Learned estimates of DFT results for materials that may not exist (not calculations):

face-centered cubic Zn, platinum dissolved at low concentration by ML-DFT (r2SCAN) -> impurity solution energy relative to its pure element -1.16 eV
Al6 As8 N6 O15 Zn3 [P3m1, trigonal], temperature: 300 by ML-DFT (r2SCAN) -> isotopically pure average lattice thermal conductivity at room temperature (r2SCAN, BTE) 17.1 W/m·K
K1 Te4 Y5 [I4/m, tetragonal] by ML-DFT (PBEsol) -> intrinsic resistivity at 300 K 71 micro-ohm cm
Bi2 Ca4 Te12 Ti1 Zr1 [R3m, rhombohedral] by ML-DFT (r2SCAN) -> plasma frequency ωp 1.84 eV
Au1 Dy1 Si1 [P6_3/mmc, hexagonal] by ML-DFT (r2SCAN) -> intrinsic resistivity at 300 K 49 micro-ohm cm
Ag4 Al2 La8 Mg1 Zn1 [P-3m1, trigonal] by ML-DFT (r2SCAN) -> bulk modulus 49.0 GPa
Zn5Te4S [Imm2], Li on Zn's site by ML-r2SCAN+rVV10 with HSE06 band edges (remark: further charges may be stable) -> ε(0/−1) − Ev 0.03 eV
Mg1 Nb18 Ni2 O48 [P2_1, monoclinic] by ML-hybrid DFT (HSE06) -> estimated bandgap energy 3.41 eV
tetragonal TaO(PO4) by ML-DFT (r2SCAN) -> εs 11.8
C2 La4 Si1 (001) surface [Cmcm, orthorhombic] by ML-r2SCAN+rVV10 -> surface energy per unit area 0.88 J/m²
HfB2/ZnO(10-10) by ML-r2SCAN with HSE06 band edges (remark: this method failed a lab check) -> ΦBn -0.06 eV
Zr [P63/mmc], dilute Hf solute by ML-DFT (r2SCAN) -> impurity solution energy relative to its pure element 0.12 eV
hexagonal Ta4AlC3(0001)/tetragonal ZnF2(110) Schottky contact by ML-r2SCAN+rVV10 with HSE06 band edges (remark: this method failed a lab check) -> ΦBn 1.20 eV
Cr1 Mg1 Si2 [P2_1/c, monoclinic], neutral silicon vacancy defect (Vac_Si), Si-rich by ML-DFT (r2SCAN) -> formation enthalpy 1.32 eV
Ca8 Mg1 Pt4 [C2/m, monoclinic] by ML-DFT (r2SCAN) -> plasma frequency ωp 2.56 eV
Be1 Br6 Pt1 [P1, triclinic] by ML-r2SCAN+rVV10 (remark: without LO-TO splitting) -> highest Γ-point phonon frequency 527 cm⁻¹
1T-TaSe2 contact to 1L-SnSe by ML-r2SCAN+rVV10 -> ideal work of separation (unrelaxed) 0.39 J/m²
TiV/amorphous HfSiO4 by ML-DFT (r2SCAN) (remark: a learned potential made the glass; this method failed a lab check) -> metal gate effective work function 3.99 eV
Cu1 Fe2 Nb1 O8 Sr2 [R3m, rhombohedral] by ML-r2SCAN+U (remark: without LO-TO splitting) -> highest Γ-point phonon frequency 802 cm⁻¹
tetragonal BaAu2O4(112)/orthorhombic KNbO3(010), fit 3 by ML-r2SCAN+rVV10 (remark: this method failed a lab check) -> work of separation W_sep 1.76 J/m²
β-Al1.25In0.5Ga0.25O3/β-Al0.25In0.25Ga1.5O3 heterojunction grown on β-Lu2O3(001) by an ML model of a dielectric-dependent hybrid with spin–orbit coupling (remark: this method failed a lab check) -> hole barrier from β-Al1.25In0.5Ga0.25O3 into β-Al0.25In0.25Ga1.5O3 -0.21 eV
F2 Fe1 O2 Pt1 (010) surface [Cc, monoclinic] by ML-r2SCAN+U -> surface energy per unit area 0.89 J/m²
ZnCoSn4 [I4/mmm] by ML-DFT (r2SCAN) -> intrinsic resistivity at 300 K 27.3 micro-ohm cm
Ir5 Sb4 Sr2 [Fmmm, orthorhombic] by ML-r2SCAN+rVV10 -> E_f -0.43 eV per atom